These calculated values have been blurred a little, so none is exact

We ran approximate HSE06 on a complex of a substitutional N impurity at the O site and a substitutional Ti impurity at the Hf site in polar orthorhombic hafnium(IV) oxide (Pca2$_{1}$) (remark: the host may rearrange around N_O–Ti_Hf(+5); the host may rearrange around N_O(+7); N_O(+7) may not be converged; the host may rearrange around Ti_Hf(+2)) and found that its pairing energy for Fermi level at the host's own trapped hole's level (energy cost of separating the pair) is 0.77 eV.